crystal; symmetry; case; theory; remark; result
tetragonal palladium sulfide; #84; Nᵢ, defect formation energy minimized over growth conditions; ML-r²SCAN with HSE06 band edges; further charges may be stable; defect formation energy at mid-gap 3.79 eV
orthorhombic CaMnSiS₄; #23; N_S, defect formation energy minimized over growth conditions; ML-r²SCAN with HSE06 band edges; further charges may be stable; defect formation energy at mid-gap 1.90 eV
monoclinic Ca₄SnSe₄S; #12; V_Se, defect formation energy minimized over growth conditions; ML-r²SCAN with HSE06 band edges; further charges may be stable; defect formation energy at mid-gap 2.73 eV
hexagonal InAlO₃; #194; Hᵢ, defect formation energy minimized over growth conditions; ML-r²SCAN with HSE06 band edges; further charges may be stable; defect formation energy at mid-gap 0.73 eV
Ag2HgGeTe2Se2; C2; Sb on Ge's site, in the growth that favours it most; ML-r²SCAN+rVV10 with HSE06 band edges; further charges may be stable; defect formation energy at mid-gap 0.69 eV
Mg4ZrN4; P-1; Nb on Zr's site, in the growth that favours it most; ML-r²SCAN with HSE06 band edges; further charges may be stable; defect formation energy at mid-gap -1.03 eV
orthorhombic RbScCr₂O₈; #62; Ba_Rb, defect formation energy minimized over growth conditions; ML-r²SCAN with HSE06 band edges; further charges may be stable; defect formation energy at mid-gap -0.51 eV
orthorhombic Al₂SnO₄; #40; Fᵢ; an ML model of the study of a defect (r²SCAN, against HSE06's band edges); further charges may be stable; defect formation enthalpy at mid-gap EF under the growth conditions most favourable to the defect 1.13 eV
FrTcI3F3; R3m; interstitial Cu; an ML model of the study of a defect (r²SCAN+rVV10, against HSE06's band edges); further charges may be stable; defect formation enthalpy at mid-gap EF under the growth conditions most favourable to the defect 0.58 eV
MgSiAs2; I-42d; C on As's site; an ML model of the study of a defect (r²SCAN, against HSE06's band edges); further charges may be stable; defect formation enthalpy at mid-gap EF under the growth conditions most favourable to the defect 2.16 eV
Al2AsP; P-4m2; O on As's site, in the growth that favours it most; ML-r²SCAN with HSE06 band edges; further charges may be stable; defect formation energy at mid-gap 2.28 eV
monoclinic MgZn₂S₃; #9; Sc_Zn, defect formation energy minimized over growth conditions; ML-r²SCAN+rVV10 with HSE06 band edges; further charges may be stable; defect formation energy at mid-gap 0.65 eV
monoclinic SrZrSi₂O₇; #5; Sr_Zr, defect formation energy minimized over growth conditions; ML-r²SCAN with HSE06 band edges; further charges may be stable; defect formation energy at mid-gap 1.15 eV
tetragonal CdBeSe₂; #122; Se_Cd, defect formation energy minimized over growth conditions; ML-r²SCAN+rVV10 with HSE06 band edges; further charges may be stable; defect formation energy at mid-gap 1.50 eV
Ga2BiP; I-42d; interstitial Zn; an ML model of the study of a defect (r²SCAN+rVV10, against HSE06's band edges); further charges may be stable; defect formation enthalpy at mid-gap EF under the growth conditions most favourable to the defect 1.95 eV
Te2O3F2; P-1; N on O's site, in the growth that favours it most; ML-r²SCAN+rVV10 with HSE06 band edges; further charges may be stable; defect formation energy at mid-gap 2.71 eV